Values estimated by a neural network (not simulated directly):

Compound	Space group	Theory	Remark	Estimated Eg [eV]
monoclinic rubidium barium plutonium oxide (Rb3Ba2PuO6)	C2/m, #12	ML-HSE06	-	3.1
monoclinic InAsO3	Cm, #8	ML-G0W0 with spin-orbit coupling	-	4.3
tetragonal thallium palladium ruthenium oxide (Tl2PdRuO6)	I4/m, #87	ML-HSE06	-	0.0
triclinic C13H18FNO2S	P-1, #2	ML-HSE06	-	5.1
Rb7MgScTl3Ru3Cl24	P21/c	ML-HSE06	-	1.2
monoclinic CuPCl	Pm, #6	ML-HSE06	-	1.1
orthorhombic BeHCl	Cmc2_1, #36	ML-HSE06	-	6.8
orthorhombic lanthanum indium oxide (LaIn3O6)	Pmc2_1, #26	ML-HSE06	-	2.9
cubic Nd2Al2ZnCoRh3	F-43m, #216	ML-HSE06	4f levels left out	0.0
orthorhombic cesium lithium thallium iodide (CsLiTlI3)	Cmcm, #63	ML-HSE06	-	3.8
tetragonal SrCaO(O2)	P4/nmm, #129	ML-HSE06	-	4.5
Ag2ScInS4	P2/m	ML-HSE06	-	1.2
tetragonal potassium barium chromium fluoride (KBa2Cr2F11)	I4/mmm, #139	ML-HSE06	-	5.9
rhombohedral potassium bismuth plutonium sulfide (K4BiPu3S8)	R-3m, #166	ML-HSE06	-	2.6
monoclinic RbTl3Sb2O5	Cm, #8	ML-HSE06	-	2.4
orthorhombic Cd3Te2S	Imm2, #44	ML-HSE06	-	1.4